# A fitted model's guesses for possibly hypothetical materials (not first-principles results)

Tl2SnGeRh2S8 in P-1, #2, point defect Cl_i | an ML model of the study of a defect (r2SCAN+rVV10, against HSE06's band edges) (remark: further charges may be stable) | defect's formation energy in mid-gap, under the growth that favours it: 1.8 eV